# A fitted model's guesses for real and hypothetical materials (not calculations)

* Sb₂Sr₅ (C2/c): ML-r²SCAN+rVV10 E_coh per atom 3.05 eV per atom
* Al₄Li₈Sr (I4/mmm): ML-DFT-r2SCAN smallest principal value of unscreened ħω_p 3.75 eV
* Zr3Ti2Ga17 (Cmmm): ML-DFT-r2SCAN C44 59.2 GPa
* B₅LaO₁₀Zn (P2₁/c): ML-DFT-HSE06 predicted fundamental gap including spin–orbit effects 7.10 eV